These calculated values have been blurred a little, so none is exact.

The table lists the approximate HSE E_b (isolated defects minus complex) for neutral pair from neutral constituents for Al on Si's site next to F on O's site in ZrSiO4 (I41/amd) as 6.58 eV.
Using approximate HSE, we find that the E_b (isolated defects minus complex) for neutral pair from neutral constituents for P on Si's site next to interstitial O in 4H-SiC (P63mc) is 0.21 eV.
Here the E_b (isolated defects minus complex) for neutral pair from neutral constituents for the Re(Mo)-Se(S) associate in 2H-molybdenum disulfide (P6₃/mmc, no. 194) (remark: the donor level of Re_Mo is probably too deep) is given by approximate HSE as -0.22 eV.
For the E_b (isolated defects minus complex) for neutral pair from neutral constituents for the V(As)-Hᵢ associate in aluminum arsenide (AlAs), the approximate HSE value is 2.2 eV.
In approximate HSE, the E_b (isolated defects minus complex) for neutral pair from neutral constituents associated with La on Hf's site next to interstitial H in HfO2 (Pca21) is 5.2 eV.
The approximate HSE number for the E_b (isolated defects minus complex) for neutral pair from neutral constituents of the La(Hf)-Liᵢ associate in baddeleyite-type hafnium oxide is about 5.1 eV.
Approximate HSE puts the E_b (isolated defects minus complex) for neutral pair from neutral constituents for the Be(Si)-S(C) associate in 4H-silicon carbide at about 7.3 eV.
If you need the E_b (isolated defects minus complex) for neutral pair from neutral constituents for the N(O)-Fᵢ associate in monoclinic hafnium oxide (P2₁/c, no. 14) (remark: N_O–F_i(0) can rearrange into a lower defect; N_O–F_i can rearrange into a lower defect; the host may rearrange around F_i(0); F_i can rearrange into a lower defect), approximate HSE gives 2.36 eV.
